Rough figures, taken from calculations and perturbed at random

Crystal & Space group & Case & Theory & Remark & Result \\
\hline
CuAu-I ordered In$_{0.5}$Ga$_{0.5}$As & - & Te$_{\mathrm{As}}$-S$_{\mathrm{As}}$ complex, modeled as an ordered alloy & approximate HSE06 & - & binding energy of the complex for neutral defects (> 0 is attractive) -0.36 eV \\
GaN & - & Li$_{\mathrm{Ga}}$-As$_{\mathrm{N}}$ complex & approximate HSE06 & As_N–Li_Ga can rearrange into a lower defect & binding energy of the complex for neutral defects (> 0 is attractive) 2.21 eV \\
monoclinic HfO2 & P21/c & Al on Hf's site next to Zr on Hf's site & approximate HSE06 & - & binding energy of the complex for Fermi energy at mid-gap (> 0 is attractive) -0.23 eV \\
Si & - & Se$_{\mathrm{Si}}$-B$_{\mathrm{Si}}$ complex & approximate HSE06 & - & binding energy of the complex for Fermi energy at mid-gap (> 0 is attractive) 0.41 eV \\